Estimates from a network trained on simulations for materials that may not exist (not calculations):

ML-r2SCAN+rVV10 run on Mn2ZnNBr3 [Pm] finished: m_e* = 0.4 m_e
ML-r2SCAN with HSE06 band edges run on interface between MgCu₂ and Si (111) (remark: this method failed a lab check) finished: Schottky barrier height for electrons = 0.5 eV
ML-r2SCAN with HSE06 band edges run on Ge (germanium) [Fd3̄m], interstitial Mg atom, growth conditions most conducive to defect formation (remark: further charges may be stable) finished: ΔH_f (E_F = E_VBM + E_g/2) = 2.4 eV
ML-r2SCAN0 run on Ca(FO₃)₂·H₂O [P2₁/c] finished: high-frequency dielectric constant ε_∞ = 2.1
ML-hybrid DFT (HSE06) run on BaGa(BO₃)F₂ [P6₃/m], Mg-on-Ga substitution (remark: further charges may be stable) finished: acceptor ionization energy (0/-) = 1.1 eV
ML-r2SCAN+rVV10 run on (010)-oriented Cu₁₆Ge₇ReTe₈P₁₆ surface [Fmm2] finished: surface energy σ = 0.7 J m-2
ML-DFT (r2SCAN) run on Sr₃Mg₁₀Sc₁₂Zn₅ [P4/mmm] finished: G-modulus = 26 GPa
ML-RPBE run on Hf10Zr2TiNiSb8 [C2/m], (010) surface finished: CH₃ adsorption energy (RPBE) = -0.1 eV
ML-HSE06 with spin–orbit coupling run on Al0.5Ga0.5P0.6875Sb0.3125/GaAs on Al0.5625Ga0.4375As(001) (remark: this method failed a lab check) finished: conduction band offset of GaAs with respect to Al₀.₅Ga₀.₅P₀.₆₈₇₅Sb₀.₃₁₂₅ = -0.2 eV
an ML model of the study of adsorption in HSE06+D4 (starting from r2SCAN's structures) run on (11̄1)-oriented Ni₈GeSi₇ surface [P1̄] finished: HSE06+D4 adsorption energy of hydrogen = -0.7 eV
ML-DFT (r2SCAN) run on Ta₅Ti₄Mn₄Nb₅Co₄P₄ [Pm] finished: G-modulus = 123 GPa
ML-r2SCAN+rVV10 run on ZnInAlTe2Se2 [C2] finished: valence-band hole effective mass = 0.6 m_e